Within ML-HSE06, C11H13NO4 [#2] is found to have an ion-clamped dielectric constant of 2.79.